Estimates for ideal, clean interfaces

With ML-r2SCAN+rVV10, we obtain for KHgF3(110) (Pm-3m) on strontium metatantalate (100) (Pnma) a work of separation of 1.02 J/m².
Calculations on BiTi8O7(010) (Cmmm) on tantalum(110) (Im-3m) with ML-r2SCAN+rVV10 yield a work of separation of 2.83 J/m².
Calculations on V3Sn(111) (Pm-3n) on thorium(IV) nitride (0001) (R-3m) with ML-r2SCAN+rVV10 (remark: this method failed a lab check: work of separation) yield a work of separation of 3.19 J/m².
With ML-r2SCAN+rVV10, we obtain for Im-3m Nb(110) on Cmcm InPO4(011) (remark: this method failed a lab check: work of separation) a work of separation of 2.61 J/m².
Calculations on P63/mmc NiAs(10-10) on Pa-3 PdAs2(100) with ML-r2SCAN+rVV10 yield a work of separation of 1.48 J/m².
With ML-r2SCAN+rVV10, we obtain for Pd(001) on Hf-ended SrHfO3(010) (orthorhombic perovskite structure) (remark: this method failed a lab check: a work of adhesion's change between two substrates) a work of separation of 1.49 J/m².
Calculations on barium titanate (100) (P4mm) on BaCu2O2(001) (I41/amd) with ML-r2SCAN+rVV10 yield a work of separation of 2.57 J/m².
With ML-r2SCAN+rVV10, we obtain for tantalum disilicide (10-11) (P6422) on Al2Ge2O7(110) (C2/c) (remark: this method failed a lab check: work of separation) a work of separation of 1.53 J/m².
Calculations on LiZn(100) (Fd-3m) on trichromium silicide (110) (Pm-3n) with ML-r2SCAN+rVV10 yield a work of separation of 3.27 J/m².
With ML-r2SCAN+rVV10, we obtain for P-6m2 WC(10-11) on Pnma HfSi(001) a work of separation of 3.7 J/m².
With ML-r2SCAN+rVV10, we obtain for yttrium disilicide (11-20) (P6/mmm) on palladium monogermanide (011) (Pnma) a work of separation of 1.64 J/m².
Calculations on lithium peroxide (10-10) (P63/mmc) on indium niobate (110) (P2/c) with ML-r2SCAN+rVV10 yield a work of separation of 0.68 J/m².
Calculations on lead titanate (100) (Pm-3m) on zirconium triselenide (001) (P21/m) with ML-r2SCAN+rVV10 yield a work of separation of 0.5 J/m².
With ML-r2SCAN+rVV10, we obtain for barium orthotitanate (10-1) (P21/c) on LaSb5O12(10-14) (R-3m) a work of separation of 1.32 J/m².
With ML-r2SCAN+rVV10, we obtain for P21/m Nb2Se3(10-1) on Fm-3m Rb2PtCl6(110) (remark: this method failed a lab check: work of separation) a work of separation of 0.48 J/m².
Calculations on PrCd(110) (Pm-3m) on tantalum diboride (10-11) (P6/mmm) with ML-r2SCAN+rVV10 yield a work of separation of 2.43 J/m².